At the ML-r2SCAN+U level, Ba3YV2Fe2O12 in Cc shows a mean electron mass of 4.4 m_e. At the ML-r2SCAN+rVV10 level, P18H48Si4Sn in R3 shows a mean electron mass of 1.45 m_e.